Neural-network predictions for real and hypothetical materials.

monoclinic CuV(CO4)2 [#11] was studied in ML-r2SCAN, where its average sound speed v_avg equals 3.2 km s⁻¹.
Within ML-r2SCAN+rVV10, hexagonal La2PdAl2 [#186] is found to have a root-mean-square Fermi velocity of 2.8 ×10⁵ m/s.
molybdomenite (lead selenite) was studied in ML-DD-r2SCANH with spin-orbit coupling, where its smallest vertical gap relative to the band gap E_g, both from DD-r2SCANH equals 0.07 eV.
Within ML-r2SCAN, SrAu2S4 [I41/a] (at 300 K) is found to have a heat-capacity-weighted mean anharmonic linewidth relative to frequency (%) of 0.9.